Estimated by a model fitted to DFT

With surrogate r²SCAN+rVV10, we obtain for CuZn(110) in contact with CaTiO3(100) (remark: this method failed a lab check: a work of adhesion's change between two substrates) a W_sep of 0.9 J/m2.